Machine-learning estimates, not calculations

Calculations on Pt on C's site next to a vacancy of C in 3C-SiC [F-43m] with estimated HSE06 yield a binding energy (positive if they attract) (Fermi level at the conduction band's bottom) of 2.87 eV.
With ML-estimated HSE06, we obtain for Ta on Hf's site next to W on Hf's site in monoclinic HfO2 a binding energy of the pair in charge state -1 of 0.17 eV.
With ML-HSE06, we obtain for Cl on Ge's site next to interstitial F in germanium a fixed-charge binding energy for Cl_Ge(+1) + F_i(-1) → Cl_Ge–F_i(0) of 1.15 eV.
Calculations on Cu at a Ga site paired with Zn on the Ga site in wurtzite GaN [P63mc] with ML-predicted HSE06 yield an equilibrium binding energy at mid-gap of -0.26 eV.
With ML-estimated HSE06, we obtain for a nearest-neighbor pair of substitutional tin on the aluminum sublattice and phosphorus replacing an oxygen atom in alpha-Al2O3 [R-3c] a pair binding energy at total charge +1 of 0.67 eV.
With ML-estimated HSE06, we obtain for Na on Ga's site next to interstitial Li in β-Ga2O3 [C2/m] a pair binding energy for a Fermi level at mid-gap of 1.28 eV.
With ML-predicted HSE06, we obtain for a pair made of P at the O position and interstitial vanadium in α-quartz germanium dioxide a pair binding energy (energy cost of separating the pair) for P_O• + vanadium_i•• -> (P_O-vanadium_i)••• of -0.38 eV.
With ML-HSE06, we obtain for a nearest-neighbor pair of a Mn atom at an interstitial site and Mg on the Si site in silicon a binding energy (positive if they attract) (Mg_Si(-1) + Mn_i(+1) → Mg_Si–Mn_i(0)) of 2.05 eV.
With ML-predicted HSE06, we obtain for a complex of a Ca atom occupying an In site and an extra, interstitial O atom in zinc-blende InP a E_B (neutral) of 0.28 eV.
With ML-HSE06, we obtain for the As_O-Zn_Si complex in alpha-quartz SiO2 [P3221] a binding energy associated with As_O(-1) + Zn_Si(-2) → As_O–Zn_Si(-3) of -1.09 eV.